A fitted model's guesses for known or invented materials.

Within ML-HSE06 + SOC, In0.3125Al0.6875As/Hg0.125Zn0.875Se0.3125Te0.6875 on InP(001) (remark: this method failed a lab check) is found to have a ΔEc (Hg₀.₁₂₅Zn₀.₈₇₅Se₀.₃₁₂₅Te₀.₆₈₇₅ relative to In₀.₃₁₂₅Al₀.₆₈₇₅As) of -0.05 eV.